Learned estimates of DFT results for materials that may not exist (not simulated directly)

Task: estimate the ML-LDA result for a (110) slab of VNiSc intermetallic (Imm2).
Answer: electron work function 3.76 eV

Q: What does ML-r2SCAN+rVV10 give for Hf2Mo2O22P4Te (P-1)?
A: The predicted E_g is 2.31 eV.

Task: estimate the ML-r²SCAN result for Fe0.36Cr0.35P0.16Si0.13 metallic glass (remark: a learned potential made the glass).
Answer: E_form -0.04 eV per atom

Q: What does ML-r²SCAN give for Ba2Hf3ZnSn3 intermetallic (P6_3/mmc) (remark: without LO-TO splitting)?
A: The highest Γ-point phonon frequency is 197 1/cm.

Q: What does ML-r2SCAN with HSE06 band edges give for a tungsten dopant on a sodium site (WNa) in NaTaN2 (sodium tantalum nitride) (R-3m) (remark: further charges may be stable)?
A: The (0/+) level relative to the valence band maximum is 1.99 eV.

Task: estimate the ML-r2SCAN+rVV10 result for the Pd (111)–N-ended TaN (0001) (tungsten carbide type) interface (remark: this method failed a lab check).
Answer: work of interfacial separation per unit area 2.79 J/m2

Task: estimate the ML model of a dielectric-dependent hybrid+SOC result for a NaNb0.5Ta0.5O3/LaY0.5Al0.5O3 heterostructure, strained to BaSnO3 (001) (remark: this method failed a lab check).
Answer: conduction band step from NaTa0.5Nb0.5O3 to LaAl0.5Y0.5O3 2.98 eV

Q: What does ML-r2SCAN+rVV10 give for Cs2DyAgCl6 (cesium dysprosium silver chloride) (Fm-3m)?
A: The effective mass of holes is 1.14 m_0.

Task: estimate the ML-r²SCAN result for AsIn2P(100) (P-4m2).
Answer: γ_surf 0.65 J/m2

Q: What does ML-HSE06 give for GeTiTe3 (P21/m)?
A: The predicted E_g is 0.00 eV.

Task: estimate the ML-r2SCAN+rVV10 on a learned potential's paths result for migration of the tin vacancy in GeS2Sn (Pm) (ion charge: 2, path: the easiest).
Answer: migration barrier E_m 1.03 eV

Task: estimate the ML-r2SCAN with HSE06 band edges result for N on O's site in ErBi2O4Cl (P4/mmm) (remark: further charges may be stable; 4f levels left out).
Answer: (−/0) level relative to the valence band maximum 1.34 eV

Q: What does ML-r2SCAN with HSE06 band edges give for the interface between Nb3Os and AlN (000-1) (remark: this method failed a lab check)?
A: The E_c − E_F at the interface is 2.15 eV.

Q: What does ML-r²SCAN give for Ta2Nb5Ni6 (R-3m)?
A: The shear modulus μ is 99 GPa.

Task: estimate the ML-r²SCAN result for amorphous In39Sn37Zr24 oxide (remark: a learned potential made the glass).
Answer: ε_s 16.9

Q: What does ML-r2SCAN+rVV10 with HSE06 band edges give for cubic LaTe (100) deposited on trigonal AgScSe2 (0001) (remark: this method failed a lab check)?
A: The E_c − E_F at the interface is 0.16 eV.